About these data: all values are estimated by a machine-learned model of the named method and are neither calculated nor measured. Some random noise has been added.

Result for the Ba_Mo–Vac_S pair in 2H-MoS2 (P63/mmc), ML-HSE level, pairing energy for neutral defects (positive if bound): 4.02 eV.
With the ML-HSE functional, the binding energy (positive if they attract) (between neutral defects) for the Bi_In–P_In pair in CuAu-I ordered In0.5Ga0.5As (P-4m2, long-range-ordered alloy) works out to 0.67 eV.
If ML-HSE is used for a nearest-neighbor $\mathrm{Cu_{i}}$–$\mathrm{S_{i}}$ pair in aluminium arsenide (AlAs), the resulting pairing energy (neutral defects, > 0 is attractive) is 1.1 eV.
When a vacancy of As next to Nb on In's site in CuAu-I ordered InGaAs2 (P-4m2, an ordered alloy) is treated with ML-HSE, the binding energy (positive if they attract) (between neutral defects) is about 0.2 eV.
